Estimated by a model fitted to DFT

Task: estimate the ML-predicted r2SCAN+rVV10 result for VRh3 (110) deposited on CaSnF6 (01-12) (remark: this method failed a lab check: work of separation).
Answer: work of separation 0.98 J/m²

Q: What does ML-predicted r2SCAN+rVV10 give for Fm-3m AgBr(100) on I4/mmm La2O2Te(102)?
A: The work of separation is 0.73 J/m².